These calculated values have been blurred a little, so none is exact

approximate HSE06 hybrid DFT predicts that In on Hf's site next to Mg on Hf's site in monoclinic HfO2 [P21/c] has a binding energy (positive if they attract) (In_Hf(-1) + Mg_Hf(-2) → In_Hf–Mg_Hf(-3)) of -0.39 eV.